Surrogate-model predictions

P63/mmc RhTe (10-10)/I-43d Y2C3 (110) interface
functional: ML-estimated r2SCAN+rVV10
work of separation: 2.24 J/m²